Estimates only: a machine-learned model predicted what each named method would give, and no value below is a calculation or measurement. Some random noise has been added.

As for As on the Si sublattice located at the Si(110)/Hf5Ge3 (Mn5Si3 type) boundary (remark: an idealized interface), the dopant segregation energy (best interface site relative to the semiconductor interior, negative if the interface is preferred) with estimated r2SCAN comes out at -0.76 eV.
Estimated r2SCAN predicts the segregation energy per dopant atom for an extra Ti atom between lattice sites where IrSi meets Si(110) (remark: an idealized interface) to be about -2.12 eV.
For the O interstitial at the interface that Si(110) forms with Al (remark: an idealized interface), the estimated r2SCAN segregation energy per dopant atom is -0.85 eV.
[estimated r2SCAN] The dopant segregation energy (best interface site relative to the semiconductor interior, negative if the interface is preferred) for an interface between amorphous Ho0.7Si0.3O1.41N0.16 and Ge(001) containing substitutional Se on the Ge site (remark: an idealized interface; a learned potential made the glass) is -1.22 eV.
In estimated r2SCAN, the dopant segregation energy associated with Nb at an interstitial site at the buried interface of Rh2Ge (Co2Si type)-covered Si(001) (remark: an idealized interface) is about -2.5 eV.
Checked the estimated r2SCAN dopant segregation energy (positive if the dopant prefers the semiconductor interior to every interface site) for interstitial W placed at the Li (bcc)-on-Ge(111) interface (remark: an idealized interface) and got about -2.1 eV.
The table lists the estimated r2SCAN dopant segregation energy for an interface between Ni and Si(001) containing P at a site normally held by Si (remark: an idealized interface) as -0.9 eV.
Estimated r2SCAN interfacial segregation energy for one As atom in place of a host Si atom at the interface that Si(111) forms with NbNi3 (remark: an idealized interface): -0.7 eV.
With exchange and correlation described by estimated r2SCAN, the segregation energy (minimum dopant energy over interface sites minus its energy within the semiconductor) for an interface between AuCu and Si(001) containing substitutional P (remark: an idealized interface) is about -0.6 eV.
